film of Pd(001) on MgF2(100) (rutile type) by ML-r2SCAN+rVV10 (remark: this method failed a lab check) => W_sep 0.43 J/m2
NiBaSn (No. 194), (10-12) surface plane by ML-r²SCAN => surface energy σ 0.61 J/m2
GaVSe3 (P21/m) by ML-r2SCAN+rVV10 (remark: without LO-TO splitting) => top zone-centre optical mode 326 cm⁻¹
Cs3Ta3Ti3As7 (P2221), (210) surface by ML-r²SCAN => surface energy σ 0.57 J/m2
Li2Ti3Zn2AuIn3 (Imm2) by ML-HSEsol => high-frequency relative permittivity 21.0
Al2InBeGeN5 (No. 9) by ML-HSE06 => formation energy per atom -0.78 eV/atom
Hf3Zn2Ni2As4H2Pt3 (Pm) by ML-r²SCAN => ρ(300 K) 58 uOhm cm
CuBa3Sb2O9 (No. 9) by ML-r2SCAN+U => hole effective mass mp* 3.4 m_0